Surrogate-model predictions

When a Sn atom occupying an Al lattice site neighboring interstitial Cr (Sn_Al–Cr_i) in corundum (alumina) is calculated with ML-hybrid DFT (HSE06) (remark: shallow levels aren't counted), the (−/2−) thermodynamic transition level above the valence band edge is 7.75 eV. When a P atom occupying an O lattice site neighboring an Y atom occupying a Zr lattice site (P_O–Y_Zr) in monoclinic zirconia is calculated with ML-estimated hybrid DFT (HSE06), the binding energy (positive if bound) for P_O (q = +2) + Y_Zr (q = -1) ⇌ (P_O-Y_Zr) (q = +1) is 0.66 eV. When an I atom occupying an O lattice site neighboring a Zr atom occupying a Be lattice site (I_O–Zr_Be) in wurtzite beryllium oxide is calculated with estimated hybrid DFT (HSE06) (remark: shallow levels aren't counted), the (0/−) thermodynamic transition level above the valence band edge is 7.58 eV. We ran ML-estimated hybrid DFT (HSE06) on a P atom occupying a C lattice site neighboring a Si monovacancy (P_C–V_Si) in 4H-silicon carbide (remark: shallow levels aren't counted) and found that its (−/2−) thermodynamic transition level above the valence band edge is 2.39 eV.